# Output of a DFT surrogate for possibly hypothetical materials

## Cs5BiSCl12 in C2
ML-r²SCAN+rVV10 results
estimated gap slope with log volume: 0.77 eV

## monoclinic Ag$_{2}$CdSe$_{2}$ in Cm
ML-r2SCAN results
estimated gap slope with log volume: -0.65 eV

## triclinic C$_{10}$H$_{6}$N$_{4}$O$_{5}$Be in P$\bar{1}$
ML-r²SCAN+rVV10 results
estimated gap slope with log volume: 0.91 eV

## rhombohedral CaZr(BO$_{3}$)$_{2}$ (calcium zirconium borate) in R$\bar{3}$
ML-r2SCAN results
estimated gap slope with log volume: -2.10 eV

## tetragonal CaTiGa$_{2}$TcO$_{8}$ in I4$_{1}$md
ML-r2SCAN results
estimated gap slope with log volume: 0.83 eV

## triclinic Li$_{2}$GeO$_{3}$ (lithium metagermanate) in P$\bar{1}$
ML-r²SCAN+U results
estimated gap slope with log volume: -2.24 eV

## tetragonal BaLi$_{2}$O$_{4}$ in I4$_{1}$/a
ML-r2SCAN results
estimated gap slope with log volume: -1.12 eV

## Mg2ZnS3 in P1
ML-r²SCAN+rVV10 results
estimated gap slope with log volume: -4.75 eV

## trigonal VCuP$_{2}$Se$_{4}$O$_{8}$ in P312
ML-r²SCAN+rVV10 results
estimated gap slope with log volume: 0.38 eV

## Sr2NdNbO6 in C2/m
ML-r2SCAN results
remark: 4f levels left out
estimated gap slope with log volume: -2.37 eV

## monoclinic PdRh(SO$_{4}$)$_{2}$ in C2/m
ML-r2SCAN results
estimated gap slope with log volume: -0.20 eV

## orthorhombic Bi(SeO$_{3}$)Cl in P2$_{1}$2$_{1}$2$_{1}$
ML-r2SCAN results
estimated gap slope with log volume: 0.87 eV

## monoclinic CaZn$_{2}$PN in P2$_{1}$
ML-r2SCAN results
estimated gap slope with log volume: -0.57 eV

## monoclinic BaMn$_{3}$TiO$_{8}$ in Cm
ML-r²SCAN+U results
estimated gap slope with log volume: 0.79 eV

## monoclinic BaMgMn$_{2}$O$_{6}$ in Pc
ML-r²SCAN+U results
estimated gap slope with log volume: -2.05 eV

## orthorhombic MnInFeBiO$_{7}$ in P2$_{1}$2$_{1}$2$_{1}$
ML-r²SCAN+U results
estimated gap slope with log volume: 0.35 eV

## tetragonal Ta$_{2}$NiRuSn$_{2}$ in I$\bar{4}$2d
ML-r2SCAN results
estimated gap slope with log volume: 0.45 eV

## W2TaMoO6 in P21/c
ML-r²SCAN+U results
estimated gap slope with log volume: 0.28 eV

## cubic Ra$_{2}$LaNbO$_{6}$ in Fm$\bar{3}$m
ML-r2SCAN results
estimated gap slope with log volume: -2.44 eV

## monoclinic MnLu$_{2}$S$_{4}$ in C2/m
ML-r2SCAN results
estimated gap slope with log volume: 4.59 eV

## orthorhombic Gd$_{2}$Ni$_{2}$SnO$_{9}$ in Cmcm
ML-r2SCAN results
estimated gap slope with log volume: -1.82 eV

## monoclinic CaSn(AsO$_{4}$)$_{2}$ in C2/c
ML-r2SCAN results
estimated gap slope with log volume: -2.80 eV

## monoclinic Li$_{2}$GaSnTe$_{4}$ in C2
ML-r²SCAN+rVV10 results
estimated gap slope with log volume: 2.03 eV

## monoclinic KYbAs$_{2}$O$_{7}$ in P2$_{1}$/c
ML-r2SCAN results
estimated gap slope with log volume: -0.67 eV

## NiSb2O4 in P21/c
ML-r²SCAN+U results
estimated gap slope with log volume: 3.58 eV

## tetragonal Zn$_{2}$BeWN$_{4}$ in I$\bar{4}$2m
ML-r2SCAN results
estimated gap slope with log volume: -0.49 eV

## monoclinic Ca$_{2}$MgIrPb$_{3}$O$_{9}$ in P2/m
ML-r2SCAN results
estimated gap slope with log volume: 1.34 eV

## tetragonal Ra$_{4}$Bi$_{2}$Te$_{2}$Se$_{5}$ in P4/mbm
ML-r²SCAN+rVV10 results
estimated gap slope with log volume: 0.77 eV

## monoclinic HfNCl (hafnium nitride chloride) in P2$_{1}$/m
ML-r²SCAN+rVV10 results
estimated gap slope with log volume: 0.69 eV

## BiTe6Cl3 in R-3c
ML-r²SCAN+rVV10 results
estimated gap slope with log volume: 1.67 eV

## monoclinic FeGeP in P2$_{1}$/c
ML-r2SCAN results
estimated gap slope with log volume: -0.87 eV